VTl3S2 (space group P-6m2), (0001) surface plane; ML-r²SCAN+rVV10; surface energy σ 0.32 J/m2
tantalum(110)–antimony telluride monolayer interface; ML-r²SCAN+rVV10 with HSE06 band edges (remark: this method failed a lab check); barrier height ΦBn -0.10 eV
monolayer MoSi2N4 on Rh(111); ML-r²SCAN+rVV10 with HSE06 band edges (remark: this method failed a lab check); barrier height ΦBn 0.72 eV
ZnO/In0.1875Al0.4375Ga0.375N on Cd0.1875Zn0.8125O(10−10); ML-HSE06+SOC (remark: this method failed a lab check); valence-band offset (ZnO minus In0.1875Al0.4375Ga0.375N) 0.10 eV
GeSi11C12 (space group P31m); ML-DFT-r2SCAN; effective mass of a hole (m*h) 0.95 m_e
InYSr2S5 (space group Cmc21); ML-r²SCAN+rVV10; bulk modulus B0 49.5 GPa
AgCu2Ca2 (space group C2/c), Ag–Cu antisite pair, charge: 0; ML-DFT-r2SCAN; close anti-site pair energy 0.09 eV
PaAlPb2O6 (space group R3); ML-DFT-r2SCAN; electron effective mass m* 11.3 m_e
Pnma BaCO3(001) on R-3c TeO3(11-20), fit 2; ML-r²SCAN+rVV10 with HSE06 band edges; valence-band offset (BaCO3 minus TeO3) 2.36 eV
TiTa3Al3 (space group P-6m2); ML-DFT-r2SCAN; room-temperature resistivity 51 μΩ-cm
GaAsP (P content 31.25%)/InAlP (In content 75%) heterostructure, pseudomorphic on InP(110); ML-HSE06+SOC (remark: this method failed a lab check); conduction-band offset (In0.75Al0.25P minus GaAs0.6875P0.3125) 0.40 eV
Co3Mn (space group Pm-3m), (110) surface plane; ML-DFT-r2SCAN; WF 4.29 eV
SnIn2Se (space group I-42d), (110) surface plane; an ML model of the study of adsorption in HSE06 (starting from r²SCAN's structures); E_ads(N) from HSE06 1.50 eV
Hf3Pt5Si2O20 (space group Cmm2), (001) surface; ML-DFT-r2SCAN; surface energy σ 1.55 J/m2
PdPtAu6 (space group P4/mmm), (103) surface; ML-DFT-r2SCAN; WF 5.24 eV
YMn2GeC (space group Cmcm), (101) surface; ML-DFT-r2SCAN; surface energy σ 1.63 J/m2